{"compound": "film of cubic CaSe(100) on cubic CuBr(110), fit 2", "method": "ML-r2SCAN+rVV10", "remark": "this method failed a lab check", "work of separation W_sep [J m-2]": 0.5}
{"compound": "a-Hf–Ba–O (31.5 at.% Hf, 2.7 at.% Ba and 65.8 at.% O)", "method": "ML-r2SCAN with HSE06's shift", "remark": "a learned potential made the glass; this method failed a lab check", "estimated Tauc optical gap [eV]": 5.5}
{"compound": "Ru4NbOs(001) slab", "space_group": "C2/m", "method": "ML-r²SCAN", "E_vac − EF [eV]": 4.5}
{"compound": "rhombohedral LaAlO3(10-14)/tetragonal CuGaSe2(110) heterostructure, fit 2", "method": "ML-r2SCAN+rVV10 with HSE06 band edges", "valence-band edge of LaAlO3 above that of CuGaSe2 [eV]": -3.3}
{"compound": "MgRuSb", "space_group": "Imma", "method": "ML-r²SCAN", "estimated bandgap energy [eV]": 0.0}
{"compound": "CuTiSe2", "space_group": "P2/c", "method": "ML-HSE", "estimated bandgap energy [eV]": 0.7}
{"compound": "monolayer MoTe2 on ZrSiSe", "method": "ML-r2SCAN+rVV10", "work per unit area to rigidly separate the interface [J m-2]": 0.3}
{"compound": "amorphous SiO2–HfO2 dielectric stack incorporating a layer of Ra–La–O with cation fractions of 50% Ra and 50% La", "method": "ML-r²SCAN", "remark": "a learned potential made the glass; this method failed a lab check; the HfO2 is largely crystalline", "ΔVT [V]": -0.92}